Machine-learning estimates, not calculations

Task: estimate the ML-predicted r2SCAN+rVV10 result for the Zn (0001)–FeSi-type CoSi (001) interface (remark: this method has passed no lab check, and failed one on pairs that react).
Answer: interfacial work of separation 2.1 J/m^2

Task: estimate the ML-predicted r2SCAN+rVV10 result for Fm-3m Xe(111) on Pnma LaInO3(110).
Answer: interfacial work of separation 0.2 J/m^2

Task: estimate the ML-predicted r2SCAN+rVV10 result for the Cu (001)–CrB-type YSi (010) interface (remark: this method has passed no lab check, and failed one on pairs that react).
Answer: interfacial work of separation 2.2 J/m^2

Task: estimate the ML-predicted r2SCAN+rVV10 result for Td-TaIrTe₄ (001) with an orthorhombic NbB (111) overlayer.
Answer: interfacial work of separation 1.2 J/m^2

Q: What does ML-predicted r2SCAN+rVV10 give for the Ce (001)–rock salt-type NaCl (110) interface (remark: this method failed a lab check: a work of adhesion's change between two substrates)?
A: The interfacial work of separation is 0.6 J/m^2.

Task: estimate the ML-predicted r2SCAN+rVV10 result for Fm-3m LuS(100) on Fm-3m LiI(110) (remark: this method failed a lab check: work of separation).
Answer: interfacial work of separation 0.4 J/m^2

Q: What does ML-predicted r2SCAN+rVV10 give for α-W (100) with a face-centered cubic Au (110) overlayer?
A: The interfacial work of separation is 4 J/m^2.

Q: What does ML-predicted r2SCAN+rVV10 give for trigonal BaMg₂As₂ (0001) with a tetragonal Ga₂AsP (001) [zincblende (100)] overlayer?
A: The interfacial work of separation is 1.1 J/m^2.